| compound | symmetry | system | method | remark | ionization potential [eV] |
|---|---|---|---|---|---|
| orthorhombic Au₂MnSiS₄ | Pmn2₁, #31 | (120) face, from the bulk band edges | ML-HSE06 | - | 6.11 |
| orthorhombic barium strontium tin oxide BaSr₂Sn₃O₁₂ | Pnma, #62 | (101) face, from the bulk band edges | ML-r²SCAN | - | 5.09 |
| RaMnPF | P4/nmm | (001) surface, from the bulk band edges | ML-r²SCAN | - | 2.26 |
| rhombohedral SrAgTeF | R3, #146 | (0001) face, from the bulk band edges | ML-r²SCAN | - | 4.69 |
| tetragonal CuMgBeAlS₄ | I-4, #82 | (110) face, from the bulk band edges | ML-HSE06 | - | 6.41 |
| Gd12Ta3PO28 | C2/m | (010) surface, from the bulk band edges | ML-HSE06 | - | 5.15 |
| rhombohedral dysprosium indium selenide DyInSe₂ | R-3m, #166 | (10-110) face, from the bulk band edges | ML-r²SCAN | 4f levels left out | 3.84 |
| monoclinic SrAu₂(SeO₄)₄ | C2/m, #12 | (10-1) face, from the bulk band edges | ML-r²SCAN | - | 8.66 |